Machine-learning estimates for materials that may not exist (not calculations).

crystal  symmetry  functional  Abbe number (νd)
Ga₆Ag₄MoP₂S₁₇  P-1  ML-r2SCAN shifted to the HSE06 gap  10
LaEr(PO4)2  P-3m1  ML-r2SCAN shifted to the HSE06 gap  63
BaRaMn₂S₄  Cmcm  ML-r2SCAN shifted to the HSE06 gap  14
ordered Sr₀.₇₅Ca₀.₂₅SnSe₃  C2  ML-r2SCAN shifted to the HSE06 gap  7
Zn₁₅SnS₁₆  P3m1  ML-r2SCAN shifted to the HSE06 gap  13
Rb₂GaPuO₆  Fm-3m  ML-r2SCAN shifted to the HSE06 gap  7
Sr4OCl6  P63mc  ML-r2SCAN+rVV10 shifted to the HSE06 gap  47
Cs₃TbBi₂SeBr₁₀  C2/m  ML-r2SCAN+rVV10 shifted to the HSE06 gap  11
C18H16ErK2O16  P-1  ML-r2SCAN+rVV10 shifted to the HSE06 gap  25
SrV₈O₁₈  P2/c  ML-r2SCAN+U shifted to the HSE06 gap  10
Rb₂NaBr₃  Pnma  ML-r2SCAN+rVV10 shifted to the HSE06 gap  37
PdW(NH₃)₄O₄  I4₁/amd  ML-r2SCAN+rVV10 shifted to the HSE06 gap  36
NaBiAs₂O₇  P-1  ML-r2SCAN shifted to the HSE06 gap  32
C₁₁H₁₉N₄O₄P  P-1  ML-r2SCAN+rVV10 shifted to the HSE06 gap  33
Eu(IO₃)₃  P2₁/c  ML-r2SCAN shifted to the HSE06 gap  18
CaHF₂  C2/m  ML-r2SCAN+rVV10 shifted to the HSE06 gap  90
K₃Ca₂PaO₆  C2/m  ML-r2SCAN+U shifted to the HSE06 gap  44
InGaB2Cl8  P-3m1  ML-r2SCAN+rVV10 shifted to the HSE06 gap  27
C₁₂H₆Cl₄  C2/c  ML-r2SCAN+rVV10 shifted to the HSE06 gap  22
C₈H₄ClN₂OTl  P2₁/c  ML-r2SCAN+rVV10 shifted to the HSE06 gap  13
Rb₄La₃YO₈  R-3m  ML-r2SCAN+rVV10 shifted to the HSE06 gap  36
FrY2F7  Cmmm  ML-r2SCAN shifted to the HSE06 gap + SOC  89
Ba₅Mg₆VZn₃N₁₁  Pbcm  ML-r2SCAN shifted to the HSE06 gap  11
SrZn2V2O8  R-3  ML-r2SCAN+U shifted to the HSE06 gap  27